These calculated values have been blurred a little, so none is exact

When a nitrogen atom occupying an oxygen site next to scandium at a hafnium site in polar orthorhombic HfO2 is calculated with approximate HSE06, the (+2/+1) level measured from the valence band maximum is 2.05 eV.